# Estimates from a network trained on simulations (not first-principles results)

[ML-r2SCAN+rVV10 shifted to the HSE06 gap] Al3Cu3Te4S2 in P21/c: refractive index n in the crystallographic c direction at λ = 589 nm = 3.0